A fitted model's guesses for known or invented materials (not first-principles results)

ML-r2SCAN+rVV10 with HSE06 band edges predicts that a film of zinc-blende ZnTe(110) on cubic FeS$_{2}$(100) has a valence-band edge of ZnTe above that of FeS$_{2}$ of 0.94 eV.
ML-r2SCAN+rVV10 with HSE06 band edges predicts that a film of chalcopyrite CuAlTe$_{2}$(110) on orthorhombic RbO(011), fit 3 has a valence-band edge of CuAlTe$_{2}$ above that of RbO of -0.53 eV.
ML-r2SCAN+rVV10 with HSE06 band edges gives a film of monoclinic SrBi$_{2}$O$_{4}$(100) on orthorhombic LaGaO$_{3}$(001) a valence-band edge of SrBi$_{2}$O$_{4}$ above that of LaGaO$_{3}$ of 1.28 eV.
ML-r2SCAN+rVV10 with HSE06 band edges predicts that F-43m ZnSe(110) on P21/c P2Te3(010) has a valence-band edge of ZnSe above that of P$_{2}$Te$_{3}$ of -0.76 eV.